Approximate values from a learned model for real and hypothetical materials.

* junction between BaSnO3 and BiInO3 on a (001) LaGaO3 substrate: an ML model of a dielectric-dependent hybrid + SOC (remark: this method failed a lab check) ΔEv (BaSnO3 relative to BiInO3) -1.55 eV
* InSiS3 homobilayer: ML-r2SCAN+rVV10 (remark: this method failed a lab check) energy per unit area required to separate the layers 0.242 J m⁻²
* cesium calcium hydride in R-3m, No. 166: ML-HSE06 ion-clamped dielectric constant 3.11
* Pb (001) on a SiO2 (001) (α-cristobalite type) substrate: ML-r2SCAN+rVV10 with HSE06 band edges n-type SBH 3.25 eV
* cadmium hydroxyfluoride in P6_3mc, No. 186: ML-r2SCAN+rVV10 hole mass 2.91 m_e
* Co2YTeS3O16 in P1, No. 1: ML-r2SCAN+U (remark: without LO-TO splitting) maximum zone-center phonon frequency (no LO-TO splitting) 1228 cm⁻¹
* monoclinic iron(III) sulfate, 300 K: ML-r2SCAN+U monoisotopic lattice thermal conductivity 1.32 W/m-K
* SrSO4·H2O(001) in C2/c, No. 15, from the bulk band edges: ML-HSE06 ionization potential (IP) 8.26 eV